Estimated by a model fitted to DFT

monoclinic Ga2O3, complex of Fe on the Ga site and an extra, interstitial Co atom
functional: ML-estimated HSE06
remark: shallow levels aren't counted
thermodynamic +1/0 level above the valence band: 3.23 eV

α-Al2O3 (R-3c), W in place of one Al atom next to an extra, interstitial H atom
functional: ML-HSE06
pair binding energy at total charge +1: 1 eV

4H-SiC, O on the C site next to a Pd atom occupying a C site
functional: ML-predicted HSE06
neutral-state association energy: 2.43 eV

CaF2, interstitial La atom, q = +3, fluorite-type
functional: ML-estimated r2SCAN
migration barrier: 2.24 eV

beta-Si3N4 (P63/m), nearest-neighbour pair of the Sc-on-Si substitution and C on the Si sublattice
functional: ML-HSE06
Fermi-level-dependent binding energy at the conduction band's bottom: -0.94 eV

bixbyite In2O3 (Ia-3), Mo_In-V_O pair
functional: ML-predicted HSE06
fixed-charge binding energy for Mo_In(+3) + v_O(+2) → Mo_In–v_O(+5): -1.91 eV

wurtzite AlN, vacancy-assisted Na on Al sites (with V_Al) with charge -5
functional: ML-predicted r2SCAN
rate-limiting migration barrier: 2.54 eV

zinc-blende InP (F-43m), nearest-neighbor pair of a F atom at an interstitial site and a V_P vacancy
functional: estimated HSE06
remark: shallow levels aren't counted
CBM-referenced depth of ε(+2/0): 0.92 eV

silicon, Pd on Si's site next to Sn on Si's site
functional: ML-predicted HSE06
binding energy (positive if they attract) (Pd_Si(-1) + Sn_Si(0) → Pd_Si–Sn_Si(-1)): 0.13 eV

HfZrO4 (Pc), N on O's site next to interstitial Cr, an ordered alloy
functional: surrogate HSE06
binding energy (positive if they attract) (N_O(-1) + Cr_i(+1) → N_O–Cr_i(0)): 0.64 eV

zinc-blende ZnSe, one Ge atom in place of a host Zn atom with substitutional Re on the Zn site as its nearest neighbour
functional: ML-estimated HSE06
energy released by the reaction Ge_Zn(0) + Re_Zn(+1) → Ge_Zn–Re_Zn(+1): 0.39 eV

cubic Sc2O3 (Ia-3), Si on Sc's site next to interstitial Cr
functional: estimated HSE06
remark: shallow levels aren't counted
0/-1 ionization level above the VBM: 4.72 eV

hafnon, HfSiO4, one N atom in an interstitial position paired with Sn substituting for Si at nearest-neighbour distance
functional: ML-HSE06
binding energy (positive if they attract) (Sn_Si(-1) + N_i(-2) → Sn_Si–N_i(-3)): 0.03 eV

bulk hexagonal BN, Li interstitial beside Sn on the B site
functional: estimated HSE06
energy lowering upon pairing, Sn_B(-1) + Li_i(-1) → Sn_B–Li_i(-2): 1.7 eV

cubic Y2O3, nearest-neighbour pair of one F atom in an interstitial position and an extra Na atom between lattice sites
functional: ML-predicted HSE06
remark: shallow levels aren't counted
ε(+1/0) referenced to the valence band edge: 0.96 eV

LaAlO3 (R-3c), Au interstitial carrying total charge -1, rhombohedral
functional: surrogate r2SCAN
migration enthalpy: 1.15 eV

InGaZnO4 (P2/m), first-neighbour pair formed by Zn substituting for Ga and substitutional Lu on the In site, an ordered alloy
functional: ML-predicted HSE06
binding energy in the neutral charge state: 0.06 eV

diamond, interstitial Se atoms with charge 0
functional: ML-estimated r2SCAN
migration enthalpy: 5.2 eV

monoclinic HfO2, P_Hf substitutional defect paired with Sr substituting for Hf at nearest-neighbour distance
functional: ML-estimated HSE06
energy gain upon P_Hf(-1) + Sr_Hf(-2) → P_Hf–Sr_Hf(-3): 0.24 eV

2H-MoS2, Ga on Mo's site next to Se on S's site
functional: ML-estimated HSE06
energy gain upon Ga_Mo(0) + Se_S(0) → Ga_Mo–Se_S(0): 0.11 eV

monoclinic ZrO2, single W atom replacing Zr next to Te occupying one O site
functional: ML-estimated HSE06
remark: shallow levels aren't counted
transition level above valence band (+6/+4): 0.79 eV

zinc-blende SiGe, empty Ge lattice site and a single Fe interstitial side by side, an ordered alloy
functional: surrogate HSE06
reaction energy gain for v_Ge(0) + Fe_i(0) → v_Ge–Fe_i(0): 1.81 eV

2H-WS2 (P63/mmc), B on W's site next to Zr on W's site
functional: surrogate HSE06
E_B (neutral): 0.76 eV

α-quartz SiO2 (P3221), nearest-neighbor pair of Cd replacing a Si atom and C substituting for Si
functional: ML-predicted HSE06
complex binding energy, C_Si(0) + Cd_Si(-2) → C_Si–Cd_Si(-2): 0.89 eV